We used a machine-learned model to estimate what the named method would give for every value below; these are not calculations or measurements. Some random noise has been added.

Note on one Al atom in place of a host Sn atom immediately neighbouring a single Hf atom replacing Sn in rutile SnO2: binding energy (separated minus paired, all defects neutral) with estimated HSE06 is 0.26 eV.
The trapping energy (energy released when the neutral cluster binds one more neutral interstitial) obtained with estimated HSE06 for silicon containing a single Au interstitial attached to the dopant-decorated vacancy SbV is 4.88 eV.
Within the estimated HSE06 approximation, the neutral complex binding energy for an extra Na atom on the monolayer paired with the S-on-Se substitution at nearest-neighbour distance in monolayer MoSe2 takes the value 0.8 eV.
For Cr(110) bonded to tungsten carbide-type TaN(10-10) with P at 11.9 atoms per nm² in between (remark: not checked against measurements), estimated r2SCAN gives the relaxed film-substrate work of separation as 0.6 J/m².
Next is the P_Si substitutional defect at the buried interface of ZrAg (relaxed from COD 1509569)-covered Si(001) (remark: an idealized interface), where estimated r2SCAN puts the segregation energy (final minus initial energy as the dopant leaves the semiconductor interior for the best interface site) at -1.9 eV.
Note that the estimated HSE06 pair binding energy for one Ti atom in place of a host Sn atom and the Pt interstitial in adjacent positions in the litharge-type SnO lattice (remark: all defects neutral) is 1.3 eV.
The estimated HSE06 result for the pair binding strength (energy by which the neutral pair lies below its separate neutral constituents) of the Sb-on-Ga substitution immediately neighbouring a single C interstitial in wurtzite GaN is about 1.7 eV.
